{"compound": "Pb5Se2Cl6", "space_group": "C2/m", "method": "ML-r2SCAN and r2SCAN+rVV10", "static dielectric constant ε_0": 34.0}
{"compound": "NaPb2IO6", "space_group": "Fm-3m", "method": "ML-HSE06", "static dielectric constant ε_0": 51.4}